Machine-learned estimates follow: all values approximate what the named method would give, and none is a calculation or measurement. Some random noise has been added.

In the ML-estimated r2SCAN+rVV10 description of the interface between Ru(0001) and B-terminated ScB$_2$(11-21) containing 8.0 atoms of fluorine per square nanometre (remark: this method has passed no lab check, and failed one on pairs that react), the relaxed work of separation (impurity left on the energetically preferred surface) is 0.6 J m⁻².
Modelling Ni(001) deposited over 8.7 fluorine atoms per square nanometre on TiN(001) (remark: this method has passed no lab check, and failed one on pairs that react) with ML-estimated r2SCAN+rVV10, one finds that the relaxed film-substrate work of separation is 0.7 J m⁻².
This section concerns Sn(100)/Co-terminated CoSi(111) with 4.5 carbon atoms per square nanometre between film and substrate (remark: not checked against measurements), whose relaxed work of separation (cost per unit area of detaching the film, with the impurity on the more favourable face) in ML-estimated r2SCAN meta-GGA is 1.4 J m⁻².
For the impurity-modified work of separation for C54-structured TiSi$_2$(010) covered first with 10.7 atoms/nm² of zirconium and then with Sn(100) (remark: not checked against measurements), the ML-estimated r2SCAN meta-GGA value is 2.5 J m⁻².
ML-estimated r2SCAN+rVV10 | the interface between NiAl(110) and Si-terminated Ti$_3$SiC$_2$(0001) containing 0.12 ML of hydrogen (remark: this method has passed no lab check, and failed one on pairs that react) | film-substrate work of separation (including relaxation, with the impurity remaining on the surface where it is more stable) | 2.3 J m⁻²
If ML-estimated r2SCAN meta-GGA is used for a layer of Mo(110) on a substrate of AlPO$_4$(10-12) with 0.94 ML of nitrogen sandwiched between them (remark: not checked against measurements), the resulting interfacial work of separation is about 0.1 J m⁻².
Density functional theory with ML-estimated r2SCAN+rVV10 puts the interfacial work of separation for an overlayer of Al(001) on MgB$_2$(10-11) with a sheet density of 1.3e15 chlorine atoms per cm² at the buried interface (remark: this method has passed no lab check, and failed one on pairs that react) at 2.4 J m⁻².
Evaluating the relaxed work of separation for Rh(111) on rutile-structured TiO$_2$(110) with an amount of boron equivalent to 0.33 ML between them (remark: not checked against measurements) with ML-estimated r2SCAN meta-GGA gives about 1.75 J m⁻².
What does ML-estimated r2SCAN+rVV10 give for the relaxed work of separation of the Rh(111)-on-LiF(110) interface carrying 3.8 atoms/nm² of chlorine (remark: this method failed a lab check: a work of adhesion's change between two substrates)? 0.4 J m⁻².
Within the ML-estimated r2SCAN meta-GGA approximation, the work of adhesion (energy per area to part the interface into relaxed surfaces, leaving the impurity where the energy is lower) for the Pt(001)-on-IrO$_2$(110) interface carrying an amount of hydrogen equivalent to 0.62 ML (remark: not checked against measurements) takes the value 0.8 J m⁻².
We report the ML-estimated r2SCAN+rVV10 relaxed adhesion energy (work per area to split the interface, minimized over which surface keeps the impurity) for the Pb(111)/B-terminated VB$_2$(0001) boundary decorated with 1.4e15 nitrogen atoms per square centimetre (remark: this method has passed no lab check, and failed one on pairs that react) as about 0.4 J m⁻².
In ML-estimated r2SCAN meta-GGA, the work of separation associated with Ti(0001) on TiB(210) with chlorine at an areal density of 4.3 nm^-2 trapped beneath the film (remark: not checked against measurements) is 1.80 J m⁻².
System: the Ag(111)/CoSi$_2$(111) boundary decorated with nitrogen impurities at 3.5e14 cm⁻² (remark: this method has passed no lab check, and failed one on pairs that react); functional: ML-estimated r2SCAN+rVV10; relaxed separation work (lower of the values for leaving the impurity on the film or on the substrate): 2.0 J m⁻².
Our ML-estimated r2SCAN meta-GGA estimate of the interfacial work of separation for the Pb(111)/Hf-terminated HfB$_2$(0001) boundary decorated with 1.0e15 atoms/cm² of nitrogen (remark: not checked against measurements) is 0.8 J m⁻².
Going by ML-estimated r2SCAN+rVV10, the film-substrate work of separation (including relaxation, with the impurity remaining on the surface where it is more stable) for the interface between W(110) and RhSi(001) containing 1.3e15 atoms/cm² of boron (remark: this method has passed no lab check, and failed one on pairs that react) should be 2.91 J m⁻².
The ML-estimated r2SCAN meta-GGA prediction for the work of separation after relaxation of PtCoO$_2$(01-12) coated with Ir(111), with 1.0e15 atoms/cm² of fluorine at the boundary (remark: not checked against measurements) is 1.1 J m⁻².
